compound	space group	functional	result
WZn6Au	No. 123	ML-DFT (r2SCAN)	Poisson ratio 0.33
AlNF3	No. 15	ML-hybrid DFT (HSE06)	predicted least direct gap 8.0 eV
Ba5Au2	No. 72	ML-DFT (r2SCAN)	mean sound speed 1.21 km/s
potassium chromate(VI) (K2CrO4)	No. 63	ML-r2SCAN + SOC	valence spin splitting coefficient α 0.000 eV Å
HoBS3	No. 33	ML-DFT (r2SCAN)	size of hydrostatic d 2.0 pC/N
SrDy2S4	Pnma	ML-r2SCAN + SOC	valence spin splitting 0.0 meV
Tb4Co3Ga16	No. 123	ML-DFT (r2SCAN)	highest plasma frequency 3.2 eV
SrSc16Ga3Ru4Pt8	No. 166	ML-DFT (r2SCAN)	wavelength (dip in reflectance) 443 nm
Mn2CuSn	No. 59	ML-DFT (r2SCAN)	lowest plasma frequency 2.8 eV
YMnZn2	No. 63	ML-DFT (r2SCAN)	reflectance (550 nm) 54 %
MoW2O9	No. 19	ML-r2SCAN+U	volume 14 Å³/atom
La2Au4In5	Fmmm	ML-DFT (r2SCAN)	lowest plasmon 11 eV